Estimates for ideal, clean interfaces

Formula	Functional	Remark	Work of separation [J m⁻²]
Pd3S(110)/ErSb(100) stack	surrogate r2SCAN+rVV10	-	2.23
Fd-3m LuRh2(110) on R-3m Ca2PI(0001)	surrogate r2SCAN+rVV10	this method failed a lab check: work of separation	0.74
VH2(111)/CaF2(111) stack	surrogate r2SCAN+rVV10	this method failed a lab check: work of separation	0.42
Pnma Ru4Si3(001) on Pm-3m YZn(100)	surrogate r2SCAN+rVV10	-	3.36
Pa-3 PdAs2(110) on Fm-3m TbAs(100)	surrogate r2SCAN+rVV10	-	1.07
SnO2(101)/BaSiO3(001) stack	surrogate r2SCAN+rVV10	-	1.34
I4/mmm NbGa3(001) on I4/mmm MoSi2(001)	surrogate r2SCAN+rVV10	-	3.13
P4/nmm WO3(001) on F-43m AlP(110)	surrogate r2SCAN+rVV10	-	0.78
Zr5Te6(10-11)/Au(110) stack	surrogate r2SCAN+rVV10	-	1.6
PtSn(10-10)/Co2MnGa(110) stack	surrogate r2SCAN+rVV10	-	2.68
Cmcm YSi(001) on Fm-3m ThN(100)	surrogate r2SCAN+rVV10	-	1.45
Ta2GaC(0001)/NdTe(100) stack	surrogate r2SCAN+rVV10	-	2.17